Machine-learned estimates follow: all values approximate what the named method would give, and none is a calculation or measurement. Some random noise has been added.

Note on an interstitial F atom at the interface that Si(001) forms with amorphous TiO2 (remark: an idealized interface; a learned potential made the glass): bulk-to-interface transfer energy (dopant energy at the best interface site minus that in the semiconductor) with estimated r2SCAN is about -1.9 eV.
In estimated r2SCAN, the interfacial segregation energy (energy at the preferred interface site, taking the semiconductor interior as zero) associated with the Zn_i defect at the ZrGe2/Si(001) interface (remark: an idealized interface) is about -1.6 eV.
The bulk-to-interface segregation energy for an interstitial Ti atom at the Yb/Ge(110) interface (remark: an idealized interface), according to estimated r2SCAN, is -3.30 eV.
Our estimated r2SCAN estimate of the minimum segregation energy (interface minus semiconductor interior, at the most favourable site) for the H_i defect at the ErBi/Si(110) interface (remark: an idealized interface) is about -2.2 eV.
The value we adopt for the estimated r2SCAN energy of segregation (dopant at the optimal interface site minus dopant in the semiconductor) of an extra Pt atom between lattice sites where Yb meets Ge(111) (remark: an idealized interface) is -3.1 eV.
For reference, the estimated r2SCAN interface segregation energy (referenced to the dopant inside the semiconductor, negative if the best interface site attracts it) for the Sc interstitial where TiAl3 (D022) meets Si(111) (remark: an idealized interface) is about -2.4 eV.
Estimated r2SCAN predicts the interface segregation energy (lowest-energy interface site minus semiconductor bulk site) for the Zn_Si substitutional defect where Mg (hcp) meets Si(110) (remark: an idealized interface) to be -1.62 eV.
In the case of Zn occupying one Si site where NbAu2 meets Si(111) (remark: an idealized interface), the dopant segregation energy (best interface site relative to the semiconductor interior, negative if the interface is preferred) from estimated r2SCAN is -1.5 eV.
Based on estimated r2SCAN, the dopant segregation energy (best interface site relative to the semiconductor interior, negative if the interface is preferred) for the W interstitial placed at the NiGe (MnP type)-on-Ge(111) interface (remark: an idealized interface) is estimated at -2.20 eV.
The predicted segregation energy (energy change on moving the dopant from inside the semiconductor to its most stable interface site) for substitutional S in the interfacial region of HfGe2/Si(001) (remark: an idealized interface), using estimated r2SCAN, is -2.73 eV.
Note that the estimated r2SCAN interface segregation energy (referenced to the dopant inside the semiconductor, negative if the best interface site attracts it) for one Mn atom in an interstitial position sitting between the Ta (bcc) film and the Si(001) surface (remark: an idealized interface) is -2.2 eV.
Checked the estimated r2SCAN segregation energy (final minus initial energy as the dopant leaves the semiconductor interior for the best interface site) for an interface between VGe2 (CrSi2 type) and Ge(110) containing a substitutional Zn atom (remark: an idealized interface) and got -0.84 eV.
Note that the estimated r2SCAN segregation energy (minimum dopant energy over interface sites minus its energy within the semiconductor) for the Ag_i defect where Nb3Ge meets Si(001) (remark: an idealized interface) is about -2.1 eV.
